Estimated by a model fitted to DFT

Q: What does ML-r2SCAN+rVV10 give for the YSi(111)–Sb(0001) interface (remark: this method has passed no lab check, and failed one on pairs that react)?
A: The work of separation is 0.86 J/m².

Task: estimate the ML-r2SCAN+rVV10 result for tetragonal CuInS2(110)/cubic ErAuSn(110).
Answer: work of separation 1.54 J/m²

Q: What does ML-r2SCAN+rVV10 give for hexagonal InN(10-10)/tetragonal BaHfN2(001)?
A: The work of separation is 1.05 J/m².

Task: estimate the ML-r2SCAN+rVV10 result for cubic CoSi(100)/cubic PbS(100) (remark: this method failed a lab check: work of separation).
Answer: work of separation 1.46 J/m²

Q: What does ML-r2SCAN+rVV10 give for orthorhombic BaPd(010)/orthorhombic NbB(010)?
A: The work of separation is 2.06 J/m².

Task: estimate the ML-r2SCAN+rVV10 result for B2 YAg(110)/zircon-type CaCrO4(110) (remark: this method failed a lab check: work of separation).
Answer: work of separation 2.16 J/m²

Q: What does ML-r2SCAN+rVV10 give for orthorhombic LaScO3(100)/cubic CuBr(110)?
A: The work of separation is 0.92 J/m².

Q: What does ML-r2SCAN+rVV10 give for tetragonal PtS(100)/cubic Rb2PtCl6(111)?
A: The work of separation is 0.75 J/m².